Learned estimates of DFT results (not first-principles results)

[ML-r2SCAN+rVV10] Hg7Cd24ITe32 (P-42m), (100) surface: specific surface energy = 0.36 J/m^2
[ML-DFT (r2SCAN)] SrSc5Al7Pd7 (P-1): predicted electronic band gap = 0.00 eV
[ML-r2SCAN+D3] glassy As43Ge25Te26Se6 (remark: a learned potential made the glass): formation energy = 0.07 eV per atom
[ML-DFT (r2SCAN)] glassy 86.5Al2O3–5.8Nb2O5–7.7HfO2 (mol%) (remark: a learned potential made the glass): ε_s = 9.8
[ML-hybrid DFT (HSE06)] FeCl3 (P21/m): optical permittivity ε_opt = 3.74
[ML-DFT (r2SCAN)] NbCo2/6H-SiC(0001) metal-semiconductor junction: interface energy = 1.74 J/m^2
[ML-DFT (r2SCAN)] Ti5CoSb3 (P6_3/mcm): rigidity modulus = 68 GPa
[ML-DFT-PBEsol] Nb3Al(221) slab (Pm-3n): vacuum work function = 3.96 eV
[ML-DFT (r2SCAN)] TbPdIn (P-62m): unscreened plasma frequency = 3.69 eV
[ML-r2SCAN+D3] glassy As42Si8Se35S15 (remark: a learned potential made the glass): formation energy = -0.11 eV per atom
[ML-r2SCAN+rVV10 with HSE06 band edges] ZnSe (P6_3mc), silver substituting for zinc, in the growth limit that most favours this defect (remark: further charges may be stable): E_form (E_F at midgap) = 0.26 eV
[ML-DFT (r2SCAN)] Ti8Si2Sb (C2/m), (100) surface: DFT-r2SCAN adsorption energy of atomic chlorine = -3.05 eV
[ML-DFT (r2SCAN)] KZrSnF7 (Pmna): bulk modulus B = 38.2 GPa
[ML-DFT (r2SCAN)] CaRhSi4(101) slab (I4/mmm): specific surface energy = 1.08 J/m^2
[ML-hybrid DFT (HSE06)] NiRhSb (P4/nmm): predicted electronic band gap = 0.00 eV
[ML-r2SCAN with HSE06's shift] amorphous Sn52Hf42Ge6 oxide (remark: a learned potential made the glass; this method failed a lab check): predicted E_Tauc = 3.44 eV